Estimates for ideal, clean interfaces

| Compound | Theory | Work of separation per unit area [J/m^2] |
|---|---|---|
| Fd-3m ScNi2(100) on P-62m Pd2Ge(10-10) | surrogate r2SCAN+rVV10 | 3.8 |
| film of PtTe(0001) on Ti2InN(0001) | surrogate r2SCAN+rVV10 | 2.6 |
| film of PbSe(111) on ε-GaSe(0001) | surrogate r2SCAN+rVV10 | 0.2 |
| Pm-3n V3Sn(110) on Pm-3m LiTl(110) | surrogate r2SCAN+rVV10 | 2.5 |